Task: estimate the ML-r²SCAN+rVV10 result for Cs7O2I3 (Cmmm).
Answer: estimated band gap Eg 1.2 eV

Q: What does ML-r²SCAN give for monoclinic Ba₃CaTiWO₉ (P2₁/m)?
A: The average electron effective mass is 1.3 m_0.

Task: estimate the ML-r²SCAN result for monoclinic FeTi₆SbO₁₆ (C2/m) (remark: without LO-TO splitting).
Answer: highest Γ-point phonon frequency 810 cm⁻¹

Q: What does ML-r²SCAN give for a neutral Be vacancy in Hg2BeZnS4 (Pbcn) (Be-rich)?
A: The formation energy is 4.1 eV.